Estimates, from a fitted model

compound | ML-estimated band gap [electron volts]
holmium cadmium arsenide (HoCd6As5), 0.38
AgS2PtO, 1.23
Tm2HgS4, 1.98
K2O6SSn, 4.45
La0.82Ti1.18O2.28N0.66, 1.35
NdKGeS4, 3.16
Eu0.15Kr0.85, 6.35
La3.75Yb0.25Se3O4, 1.64
indium gallium nitride (In0.16Ga0.84N), 2.75
indium yttrium iron oxide (In0.96Y0.04FeO3), 2.08
Rb2SnI0.22Br5.78, 2.61
ZnCs2Si3S8, 4.23
CdTe0.44S0.56, 1.63
barium copper fluoride (Ba0.4Cu0.6F2), 3.50
indium gallium mercury selenide (In0.89Ga1.11HgSe4), 1.75
PdCa3S2Cl4, 1.79